ML-DFT (r2SCAN) predicts that the dilute limit of Nb doping in Ir [Fm-3m] has a heat of solution ΔH_sol from the pure element of -2.2 eV.
ML-r2SCAN+rVV10 predicts that the single-layer Sb2Te3/IrTe2 interface has a work of separation without relaxation of 0.3 J m⁻².